Approximate values: calculated results with some random noise added.

Question: For Ag migration by the vacancy mechanism in Ir (Fm-3m, fcc, on Ir's site, paired with a vacancy of Ir), what is the diffusion activation energy Q in approximate r²SCAN? Answer: 4.08 eV.
Estimated segregation energy from bulk Si0.75Ge0.25 for the Si/Si0.75Ge0.25(001) heterostructure with S replacing an interfacial Ge or Si atom (1.66×10¹⁴ per cm²) (remark: the alloy is an ordered stand-in) (approximate HSE06): about 0.04 eV.
When interstitial hydrogen (H_i) diffusion in HfO2 (P21/c, monoclinic, singly positive) is treated with approximate HSE06, the ΔE_m for migration in the (1 0 0) plane is 0.61 eV.
With exchange and correlation described by approximate r²SCAN, the energy for As-site substitution in the GaAs interior with respect to the main interfacial site for Sb in place of As at the interface of Al0.5Ga0.5As on GaAs(001) (1.56×10¹⁴ per cm²) is 0.01 eV.
Evaluating the E_b (solute–vacancy, positive = attractive) for Ga migration by the vacancy mechanism in Rh (Fm-3m, fcc, on Rh's site, paired with a vacancy of Rh) with approximate r²SCAN gives about 0.0 eV.
As for Si0.25Ge0.75/Ge on Si0.625Ge0.375(110), the ΔE_c (second layer relative to the first layer) with approximate HSE06 + SOC comes out at -0.11 eV.
The table lists the approximate HSE06 (+/-) thermodynamic transition level below the conduction band edge for a pair made of a nitrogen dopant on an oxygen site and a strontium dopant on a lanthanum site (N_O–Sr_La) in hexagonal La2O3 (remark: the host may rearrange around N_O–Sr_La(+1)) as about 2.82 eV.
Property: ΔE_m for 3D migration; system: Si migration by the vacancy mechanism in Rh (Fm-3m, fcc, on Rh's site, paired with a vacancy of Rh); approximate r²SCAN value: 0.5 eV.
The value we adopt for the approximate r²SCAN E_b (solute–vacancy, positive = attractive) of vacancy-mediated gold diffusion on the platinum sublattice in Pt (Fm-3m, fcc) is about 0.0 eV.
The table lists the approximate r²SCAN ΔE_seg (bulk Si → interface) for P replacing Ge or Si at the interface between Si0.5Ge0.5 and the Si(111) substrate (0.65×10¹⁴ per cm²) (remark: the alloy is an ordered stand-in) as -0.01 eV.
Modelling S incorporated on As or P sites at the In0.5Ga0.5P/GaAs(001) heterojunction interface (1.56×10¹⁴ per cm²) with approximate HSE06, one finds that the segregation energy from bulk GaAs is -0.2 eV.
In approximate HSE06, the segregation energy from bulk In0.5Ga0.5P associated with Sb incorporated on As or P sites at the In0.5Ga0.5P/GaAs(001) heterojunction interface (1.56×10¹⁴ per cm²) is -0.1 eV.
The approximate r²SCAN result for the energy on the Ge site in the third Si0.25Ge0.75 atomic layer relative to the main interface site of Te in place of Ge or Si at the interface of Ge on Si0.25Ge0.75(001) (1.59×10¹⁴ per cm²) (remark: the alloy is an ordered stand-in) is about 0.01 eV.
The predicted change in the band offsets of Si0.75Ge0.25 relative to Si for Sn in place of Ge or Si at the interface of Si0.75Ge0.25 on Si(001) (1.69×10¹⁴ per cm²) (remark: the alloy is an ordered stand-in), using approximate HSE06, is about 0.00 eV.
If you need the ΔE_c (second layer relative to the first layer) for Mg0.125Cd0.1875Zn0.6875O/Cd0.1875Zn0.8125O on Cd0.1875Zn0.8125O(0001), approximate HSE06 + SOC gives -0.08 eV.
